Predictions of a model fitted to DFT (not first-principles results)

compound	space group	theory	Abbe number
monoclinic ordered Cs$_{1.5}$Rb$_{0.5}$TlCl$_3$	C2/m	ML-r²SCAN+rVV10 shifted to the HSE06 gap	30.9
triclinic C$_{18}$H$_8$AgF$_4$N$_2$O$_4$	P$\bar{1}$	ML-r²SCAN+rVV10 shifted to the HSE06 gap	12.7
cubic Cs$_2$CdVBr$_6$	Fm$\bar{3}$m	ML-r²SCAN+U+rVV10 shifted to the HSE06 gap	21.7
monoclinic K$_4$LiNb$_2$AgF$_{12}$	P2$_1$/c	ML-r²SCAN+U shifted to the HSE06 gap	30.7
orthorhombic LiHF$_2$	Pnnm	ML-r²SCAN shifted to the HSE06 gap	123
rhombohedral Zn$_2$FeCoF$_{10}$	R$\bar{3}$	ML-r²SCAN+U shifted to the HSE06 gap	26.3
orthorhombic KHS$_4$O$_4$F$_2$	Pbcm	ML-r²SCAN+rVV10 shifted to the HSE06 gap	29.5
triclinic BaNd$_2$Br$_{10}$	P$\bar{1}$	ML-r²SCAN+rVV10 shifted to the HSE06 gap	13.6